Formula & Theory & Remark & Electron barrier [eV] \\
\hline
1L MoSSe (S side down) in contact with Ti(10$\bar{1}$1) & ML-r2SCAN+rVV10 with HSE06 band edges & this method failed a lab check & 0.98 \\
monolayer ZrSe2 on Ir(110) & ML-r2SCAN+rVV10 with HSE06 band edges & this method failed a lab check & 0.48 \\
1L SnO in contact with NiSi$_{2}$(111) & ML-r2SCAN+rVV10 with HSE06 band edges & this method failed a lab check & 1.65 \\
1L MoTe$_{2}$ in contact with In(001) & ML-r2SCAN+rVV10 with HSE06 band edges & this method failed a lab check & 0.46 \\
monolayer SnO on Sb(0001) & ML-r2SCAN+rVV10 with HSE06 band edges & this method failed a lab check & 1.86 \\
1L MoSe$_{2}$ in contact with Ni(100) & ML-r2SCAN+rVV10 with HSE06 band edges & this method failed a lab check & 0.83 \\
monolayer HfSe2 on RhTe2 & ML-r2SCAN+rVV10 with HSE06 band edges & this method failed a lab check & 0.33 \\
1L SnO in contact with Au(110) & ML-r2SCAN+rVV10 with HSE06 band edges & this method failed a lab check & 1.60 \\